Surrogate-model predictions

When a Cr interstitial beside F substituting for C in 4H-SiC in P63mc is calculated with ML-predicted HSE06, the binding energy at E_F = the conduction band's bottom is 2.63 eV. When interstitial O beside substitutional Sn on the C sublattice in C in Fd-3m is calculated with ML-estimated HSE06 (remark: shallow levels aren't counted), the thermodynamic charge transition level (0/-2) from the valence band is 3.8 eV. When a complex of Fe at a Zr site and a Zr vacancy in m-ZrO2 is calculated with ML-HSE06 (remark: shallow levels aren't counted), the +1/0 charge-state transition energy above the VBM is 0.79 eV. We ran ML-estimated HSE06 on B on Al's site next to In on Al's site in alpha-Al2O3 and found that its association energy for B_Al(+1) + In_Al(0) → B_Al–In_Al(+1) is 0.36 eV. We ran ML-estimated HSE06 on a single Na atom replacing Hf in the first coordination shell of Nb substituting for Hf in monoclinic HfO2 (remark: shallow levels aren't counted) and found that its energy of the -2/-3 transition above the valence band top is 4.52 eV. When sodium on the silicon site next to a S_N substitution in β-Si3N4 is calculated with surrogate HSE06 (remark: shallow levels aren't counted), the +2/+1 transition level relative to the CBM (downward) is 5.72 eV. We ran ML-predicted HSE06 on a Cl_i interstitial next to interstitial Mn in silicon and found that its complex binding energy for total charge +2 is 0.53 eV. We ran ML-estimated HSE06 on one I atom in place of a host N atom with Ta at a site normally held by Al as its nearest neighbour in wurtzite AlN in P63mc and found that its energy lowering upon pairing, I_N(+2) + Ta_Al(+2) → I_N–Ta_Al(+4) is -1.59 eV. When a single As atom replacing Si immediately neighbouring a single B atom replacing Si in α-quartz SiO2 is calculated with ML-predicted HSE06 (remark: shallow levels aren't counted), the (+1/0) level measured from the valence band maximum is 0.73 eV. When the As_Si-Li_i complex in SiGe, ordered as zinc blende (the real alloy is random) is calculated with ML-predicted HSE06, the fixed-charge binding energy for As_Si(+1) + Li_i(+1) → As_Si–Li_i(+2) is -0.35 eV. We ran estimated HSE06 on a nearest-neighbor pair of a N_O substitution and a Mg_Zn substitution in wurtzite ZnO and found that its energy lowering upon pairing, Mg_Zn(0) + N_O(+3) → Mg_Zn–N_O(+3) is -0.12 eV. We ran surrogate HSE06 on a nearest-neighbor pair of a lithium atom at an interstitial site and an extra, interstitial copper atom in β-Ga2O3 and found that its binding energy (positive if they attract) (Fermi level at mid-gap) is -0.11 eV. When a Ca_Zr substitution paired with N substituting for O in Hf0.5Zr0.5O2 in hafnia's polar orthorhombic form, with Hf and Zr in alternate (001) planes is calculated with ML-estimated HSE06 (remark: shallow levels aren't counted), the thermodynamic +1/0 level above the valence band is 2.16 eV.